Estimates, from a fitted model

Near room temperature, the ML-estimated band gap of Sn$_{0.99}$Co$_{0.01}$S$_2$ is 2.12 electron-volts.